Learned estimates of DFT results for possibly hypothetical materials (not first-principles results).

[ML-r2SCAN meta-GGA] Sr3Ga4Fe4MoO18 [Pmma]: distance to the next valence band = 0.000 eV